Output of a DFT surrogate (not calculations).

WGe [P4/nmm, #129]
functional: ML-r2SCAN meta-GGA
ε2 at 0.5 eV excluding the intraband (Drude) term: 22.7

CaTa4O8 [Cm]
functional: ML-r2SCAN meta-GGA
elastic anisotropy index Aᵁ: 0.263

BaNi2Si2O7 [Pnma]
functional: ML-r2SCAN meta-GGA
average elastic wave velocity vm: 3.55 km s⁻¹

MnPO4F [C2/c, #15]
functional: ML-HSE06 hybrid DFT
n: 2.11